| Crystal | Symmetry | Case | Theory | Valence band maximum below the vacuum level [eV] |
|---|---|---|---|---|
| Sr2NbO3N | Cmcm | (100) surface, from the bulk band edges | ML-HSE | 3.38 |
| Ba7Hf4O15 (112) surface | I4/mmm | from the bulk band edges | ML-r²SCAN | 3.91 |
| Al2Se2S | C2/m | (110) surface, from the bulk band edges | ML-HSE | 6.64 |
| CuFeO2 | R-3m | (01-15) surface, from the bulk band edges | ML-r²SCAN+U | 5.00 |
| NH5B9Cl5Cs (100) surface | P4/nmm | from the bulk band edges | ML-r²SCAN+rVV10 | 6.85 |
| orthorhombic rubidium ferrite (001) surface | - | from the bulk band edges | ML-r²SCAN+U | 4.55 |
| La2YScS6 (111) surface | P21/c | from the bulk band edges | ML-HSE | 6.40 |
| magnesium metaphosphate (MgP2O6) | C2/c | (110) surface plane, from the bulk band edges | ML-HSE | 9.51 |